Task: estimate the ML-r2SCAN with HSE06 band edges result for Mn on In's site in Sc2InAg3Bi6O15 (Cmc21) (in the growth that favours it most) (remark: further charges may be stable).
Answer: formation energy (charge 0, Fermi level at VBM) 0.27 eV

Q: What does ML-r2SCAN with HSE06 band edges give for a vacant Se site in Ag<sub>2</sub>Al<sub>2</sub>SeS<sub>3</sub> (C2, #5) (at the chemical potential limit most favorable to the defect) (remark: further charges may be stable)?
A: The formation energy (charge 0, Fermi level at VBM) is 2.24 eV.